Machine-learning estimates, not calculations

At the surrogate r2SCAN+rVV10 level, rhombohedral NaBiO3 (0001) covered by rhombohedral PdCoO2 (01-15) (remark: this method failed a lab check: work of separation) shows a work of separation of 1.48 J/m².
At the surrogate r2SCAN+rVV10 level, a Re (0001) coating on NbO (110) (remark: this method has passed no lab check, and failed one on pairs that react) shows a work of separation of 3.58 J/m².
At the surrogate r2SCAN+rVV10 level, Ga(010) on B-ended NbB2(0001) (aluminium diboride structure) (remark: this method has passed no lab check, and failed one on pairs that react) shows a work of separation of 2.42 J/m².
According to surrogate r2SCAN+rVV10, hexagonal Dy (10-11) covered by hexagonal Pr (0001) has a work of separation of 2.2 J/m².
At the surrogate r2SCAN+rVV10 level, Fm-3m YSb(100) on I4/mcm V5Si3(110) shows a work of separation of 2.3 J/m².
At the surrogate r2SCAN+rVV10 level, rhombohedral GaF3 (0001) covered by α-Cr2O3 (0001) shows a work of separation of 1.26 J/m².
At the surrogate r2SCAN+rVV10 level, orthorhombic LaInO3 (110) covered by tetragonal TiAl (001) (remark: this method failed a lab check: work of separation) shows a work of separation of 3.45 J/m².
According to surrogate r2SCAN+rVV10, hexagonal TaB2 (0001) covered by fcc Rh (110) has a work of separation of 6.06 J/m².
According to surrogate r2SCAN+rVV10, P6/mmm ScB2(0001) on P63mc ZnO(0001)A (remark: this method failed a lab check: work of separation) has a work of separation of 5.1 J/m².
According to surrogate r2SCAN+rVV10, Fm-3m TbN(100) on Pca21 CoAsS(100) has a work of separation of 1.17 J/m².
According to surrogate r2SCAN+rVV10, cubic C (110) covered by δ-Ni2Si (001) (remark: this method failed a lab check: work of separation) has a work of separation of 4.31 J/m².
At the surrogate r2SCAN+rVV10 level, Pmmn CuTe(001) on Fm-3m Fe3Al(110) shows a work of separation of 1.21 J/m².